niobium(V) oxynitride (C2/m, no. 12)
functional: ML-HSE06
birefringence: 0.31

SiNbO3N (C2/m)
functional: ML-r2SCAN+U, of the electrons alone, at long wavelengths
birefringence: 0.26